Machine-learning estimates, not calculations

* film of Nb$_3$B$_4$(001) on Y$_2$C(10-14): ML-r2SCAN+rVV10 interfacial work of separation 2.76 J m⁻²
* Ga(010)/Si-terminated W$_5$Si$_3$(110) interface: ML-r2SCAN+rVV10 (remark: this method has passed no lab check, and failed one on pairs that react) interfacial work of separation 2.02 J m⁻²
* film of ZrSiS(001) on PtTe$_2$(0001): ML-r2SCAN+rVV10 interfacial work of separation 0.42 J m⁻²
* film of SmRh(111) on CaMg$_2$As$_2$(10-11): ML-r2SCAN+rVV10 (remark: this method failed a lab check: work of separation) interfacial work of separation 1.75 J m⁻²
* Pm-3m HoRh(110) on Cmcm Hf3AlN(021): ML-r2SCAN+rVV10 interfacial work of separation 3.3 J m⁻²
* Fm-3m Cu(111) on Im-3m V(111): ML-r2SCAN+rVV10 interfacial work of separation 3.83 J m⁻²
* film of Pd$_2$Ge(10-10) on HgIn(11-20): ML-r2SCAN+rVV10 interfacial work of separation 2.03 J m⁻²
* film of Hf$_2$Si(001) on PtSn$_2$(110): ML-r2SCAN+rVV10 interfacial work of separation 3.03 J m⁻²